Estimated by a model fitted to DFT

According to ML-estimated HSE06, substitutional Cu on the Zn site immediately neighbouring K at a site normally held by Zn in B4 ZnO (remark: shallow levels aren't counted) has a transition level for 0/-1 relative to the VBM of 0.76 eV.

At the surrogate HSE06 level, P on Si's site next to Re on Hf's site in HfSiO4 [I41/amd] (remark: shallow levels aren't counted) shows a transition level above valence band (+1/0) of 4.88 eV.

According to ML-HSE06, substitutional zinc on the oxygen sublattice next to a vacancy on the gallium site in InGaZnO4 [P2/m] (an ordered alloy) has a binding energy of the neutral pair of 6.48 eV.

According to ML-HSE06, a nearest-neighbor pair of substitutional N on the O sublattice and Fe on the Hf site in monoclinic HfO2 [P21/c] has a fixed-charge binding energy for Fe_Hf(-1) + N_O(+3) → Fe_Hf–N_O(+2) of 2.08 eV.